# Neural-network predictions for possibly hypothetical materials (not first-principles results)

formula, space group, functional, average LO phonon energy [meV]
BiCuP2Se6, #146, ML-r2SCAN+rVV10 and r2SCAN, 16.9
BaH2, Pnma, ML-r2SCAN meta-GGA, 99.2
TiCuH4C4O12, P21, ML-r2SCAN meta-GGA, 69.0
CdBeBa2SiTe6, #11, ML-r2SCAN+rVV10 and r2SCAN, 15.7
Er(OH)2Cl, P21/m, ML-r2SCAN+rVV10 and r2SCAN, 47.3
YNaTe2, #166, ML-r2SCAN meta-GGA, 23.6
LiNH3Cl, #36, ML-r2SCAN+rVV10 and r2SCAN, 46.4
TlSiGeAsSe3, #25, ML-r2SCAN+rVV10 and r2SCAN, 13.0